| crystal | functional | remark | result |
|---|---|---|---|
| junction between In0.125Ga0.875As0.6875Sb0.3125 and InAlAs (56.25% In) on a (001) GaAs substrate | ML-HSE06 with spin–orbit coupling | this method failed a lab check | conduction band discontinuity ΔEc (positive if higher in In0.5625Al0.4375As) 0.05 eV |
| junction between InAlP (37.5% In) and SiGe (68.75% Ge) on a (110) Ge substrate | ML-HSE06 with spin–orbit coupling | this method failed a lab check | conduction band discontinuity ΔEc (positive if higher in Si0.3125Ge0.6875) -0.10 eV |
| In0.5625Ga0.4375Sb/In0.625Al0.375As0.125Sb0.875 on InP0.5625Sb0.4375(001) | ML-HSE06 with spin–orbit coupling | this method failed a lab check | conduction band discontinuity ΔEc (positive if higher in In0.625Al0.375As0.125Sb0.875) 0.27 eV |
| junction between Ge and AlAsP (50% P) on a (110) GaAs substrate | ML-HSE06 with spin–orbit coupling | this method failed a lab check | conduction band discontinuity ΔEc (positive if higher in AlAs0.5P0.5) -0.14 eV |
| junction between InGaP (25% In) and InGaP (81.25% In) on a (110) GaAs substrate | ML-HSE06 with spin–orbit coupling | this method failed a lab check | conduction band discontinuity ΔEc (positive if higher in In0.8125Ga0.1875P) -0.24 eV |
| Si0.125Ge0.8125Sn0.0625/Si0.03125Ge0.96875 on Si(001) | ML-HSE06 with spin–orbit coupling | this method failed a lab check | conduction band discontinuity ΔEc (positive if higher in Si0.03125Ge0.96875) 0.09 eV |
| AlAs0.5625Sb0.4375/Zn0.3125Cd0.1875Mg0.5Se on InAs(001) | ML-HSE06 with spin–orbit coupling | this method failed a lab check | conduction band discontinuity ΔEc (positive if higher in Zn0.3125Cd0.1875Mg0.5Se) -0.30 eV |
| junction between Ge and Al0.1875Ga0.8125As0.875P0.125 on a (110) GaAs substrate | ML-HSE06 with spin–orbit coupling | this method failed a lab check | conduction band discontinuity ΔEc (positive if higher in Al0.1875Ga0.8125As0.875P0.125) 0.16 eV |
| junction between Al0.0625Ga0.9375As0.875P0.125 and HgZnSe (50% Hg) on a (001) GaAs substrate | ML-HSE06 with spin–orbit coupling | this method failed a lab check | conduction band discontinuity ΔEc (positive if higher in Hg0.5Zn0.5Se) -0.96 eV |
| junction between InGaP (50% In) and MgSe on a (001) InP substrate | ML-HSE06 with spin–orbit coupling | this method failed a lab check | conduction band discontinuity ΔEc (positive if higher in MgSe) 0.57 eV |
| In0.1875Ga0.8125As/In0.9375Al0.0625P on In0.125Al0.875As(001) | ML-HSE06 with spin–orbit coupling | this method failed a lab check | conduction band discontinuity ΔEc (positive if higher in In0.9375Al0.0625P) 0.18 eV |
| junction between Ge and GaAsP (12.5% P) on a (001) GaAs substrate | ML-HSE06 with spin–orbit coupling | this method failed a lab check | conduction band discontinuity ΔEc (positive if higher in GaAs0.875P0.125) 0.07 eV |
| junction between InGaSb (56.25% In) and InAsP (31.25% P) on a (110) GaSb substrate | ML-HSE06 with spin–orbit coupling | this method failed a lab check | conduction band discontinuity ΔEc (positive if higher in InAs0.6875P0.3125) -0.77 eV |
| In0.4375Ga0.5625As/In0.5Ga0.5As0.875P0.125 on Al0.375Ga0.625As(001) | ML-HSE06 with spin–orbit coupling | this method failed a lab check | conduction band discontinuity ΔEc (positive if higher in In0.5Ga0.5As0.875P0.125) 0.05 eV |
| junction between AlAs and AlAsSb (87.5% Sb) on a (001) InAs substrate | ML-HSE06 with spin–orbit coupling | this method failed a lab check | conduction band discontinuity ΔEc (positive if higher in AlAs0.125Sb0.875) 0.60 eV |
| junction between HgZnS (56.25% Hg) and ZnS0.6875Se0.25Te0.0625 on a (110) In0.1875Ga0.8125As substrate | ML-HSE06 with spin–orbit coupling | this method failed a lab check | conduction band discontinuity ΔEc (positive if higher in ZnS0.6875Se0.25Te0.0625) 0.96 eV |
| junction between InGaSb (6.25% In) and MgSeTe (75% Te) on a (001) GaSb substrate | ML-HSE06 with spin–orbit coupling | this method failed a lab check | conduction band discontinuity ΔEc (positive if higher in MgSe0.25Te0.75) 0.72 eV |
| In0.8125Ga0.1875As/Ga0.0625Pd0.875Sn0.0625 on Al0.5625Ga0.4375As(110) | ML-HSE06 with spin–orbit coupling | this method failed a lab check | conduction band discontinuity ΔEc (positive if higher in Ga0.0625Pd0.875Sn0.0625) 0.21 eV |
| junction between AlGaAs (68.75% Al) and InGaP (81.25% In) on a (001) AlP substrate | ML-HSE06 with spin–orbit coupling | this method failed a lab check | conduction band discontinuity ΔEc (positive if higher in In0.8125Ga0.1875P) -0.11 eV |
| junction between AlAsSb (62.5% Sb) and MgSSe (87.5% Se) on a (110) InP substrate | ML-HSE06 with spin–orbit coupling | this method failed a lab check | conduction band discontinuity ΔEc (positive if higher in MgS0.125Se0.875) -0.06 eV |
| junction between Ga and AlGaAs (43.75% Al) on a (001) In0.3125Al0.6875As substrate | ML-HSE06 with spin–orbit coupling | this method failed a lab check | conduction band discontinuity ΔEc (positive if higher in Al0.4375Ga0.5625As) 0.41 eV |
| In0.375Ga0.625As0.0625Sb0.9375/Al0.625Ga0.375As0.5Sb0.5 on GaAs(001) | ML-HSE06 with spin–orbit coupling | this method failed a lab check | conduction band discontinuity ΔEc (positive if higher in Al0.625Ga0.375As0.5Sb0.5) 0.30 eV |
| GaAs0.5Sb0.5/In0.125Al0.375Ga0.5Sb on In0.05Ga0.95As(001) | ML-HSE06 with spin–orbit coupling | this method failed a lab check | conduction band discontinuity ΔEc (positive if higher in In0.125Al0.375Ga0.5Sb) -0.09 eV |
| junction between AlGaSb (25% Al) and InGaAs (50% In) on a (110) InP substrate | ML-HSE06 with spin–orbit coupling | this method failed a lab check | conduction band discontinuity ΔEc (positive if higher in In0.5Ga0.5As) -0.73 eV |